| Formula | Functional | Remark | n-type barrier height [eV] |
|---|---|---|---|
| monolayer molybdenum disulfide supported on platinum ditelluride | ML-r2SCAN+rVV10 with HSE06 band edges | this method failed a lab check | 0.35 |
| monolayer molybdenum disulfide supported on zirconium carbide (100) | ML-r2SCAN+rVV10 with HSE06 band edges | this method failed a lab check | 0.17 |
| monolayer PtSe2 on Ag(111) | ML-r2SCAN+rVV10 with HSE06 band edges | this method failed a lab check | 0.73 |
| monolayer titanium trisulfide supported on iridium oxide (110) | ML-r2SCAN+rVV10 with HSE06 band edges | this method failed a lab check | 0.15 |